{"compound": "rhombohedral Al8YSr3", "space_group": "No. 160", "method": "ML-DFT-r2SCAN", "negative ratio of transverse to axial strain": 0.194}